At the ML-HSE06 + SOC level, the GaSb/In0.5Ga0.5As0.25P0.75 interface on AlP0.5Sb0.5(001) (remark: this method failed a lab check) shows a hole barrier from the first layer into the second of 1.1 eV.